Estimates for ideal, clean interfaces

ML-r2SCAN+rVV10 gives a Co2FeAl (110)/CaZrO3 (100) junction (remark: this method failed a lab check: work of separation) a work of separation of 1.6 J/m².
ML-r2SCAN+rVV10 gives a PrH2 (111)/MgAl2C2 (0001) junction (remark: this method failed a lab check: work of separation) a work of separation of 1.1 J/m².
ML-r2SCAN+rVV10 gives Pm-3m AuZn(110) on I41/amd TiO2(101) (remark: this method failed a lab check: work of separation) a work of separation of 0.8 J/m².
ML-r2SCAN+rVV10 gives P63/mmc Sr(0001) on Fd-3m LaRu2(111) a work of separation of 1.5 J/m².
ML-r2SCAN+rVV10 gives a NiSi (001)/Nb3Se4 (10-10) junction a work of separation of 1.9 J/m².
ML-r2SCAN+rVV10 gives a W2C (101)/ThN (111) junction a work of separation of 3.9 J/m².
ML-r2SCAN+rVV10 predicts that a Nb (100)/Cu6Sn5 (110) junction has a work of separation of 3.5 J/m².
ML-r2SCAN+rVV10 predicts that RuAl (110)/KBr (110) (rock salt type) (remark: this method failed a lab check: a work of adhesion's change between two substrates) has a work of separation of 0.5 J/m².
ML-r2SCAN+rVV10 gives a KMgH3 (100)/MgAl2O4 (100) junction a work of separation of 2.1 J/m².
ML-r2SCAN+rVV10 predicts that a rhombohedral Ga2O3 (01-12)/Sr2Si (100) junction has a work of separation of 1.4 J/m².
ML-r2SCAN+rVV10 predicts that a tetragonal GeO2 (110)/RbIO3 (11-20) junction has a work of separation of 1.3 J/m².
ML-r2SCAN+rVV10 gives Pm-3m PrHg(111) on F-43m SiGe(110) (remark: this method failed a lab check: work of separation) a work of separation of 2.3 J/m².